Estimates from a network trained on simulations for real and hypothetical materials (not calculations)

We ran ML-DFT (r2SCAN) on Cu$_7$La$_3$Si$_4$ [C2/m, No. 12] and found that its ω$_p$,max is 3.33 eV.
When AgAs$_2$S$_4$ [C2/c, No. 15] is calculated with ML-DFT (r2SCAN), the ω$_p$,max is 2.20 eV.